Machine-learning estimates, not calculations

crystal & symmetry & system & functional & remark & result \\
\hline
anatase TiO2 & I41/amd & first-neighbour pair formed by Ta at a site normally held by Ti and Ag at a site normally held by Ti & ML-predicted HSE06 & shallow levels aren't counted & transition level above valence band (+2/+1) 0.67 eV \\
ZnSe & F-43m & diffusing Co interstitials carrying total charge +1, zinc-blende & ML-predicted r2SCAN & - & migration energy 0.38 eV \\
wurtzite GaN & P63mc & Y_Ga-Be_i complex & ML-estimated HSE06 & - & binding energy (positive if they attract) (between neutral defects) 0.37 eV \\
wurtzite AlN & - & Ba_Al-Li_Al complex & ML-predicted HSE06 & shallow levels aren't counted & ε(-1/-2) referenced to the valence band edge 2.17 eV \\